MgHg2ZnTe4 (I-4), Tm atom occupying a Hg lattice site / ML-HSE06 (remark: further charges may be stable; 4f levels left out) / transition level above valence band (+1/0) 1.32 eV
K3DyS3O14 (P-3) / ML-r2SCAN / energy of formation -1.96 eV per atom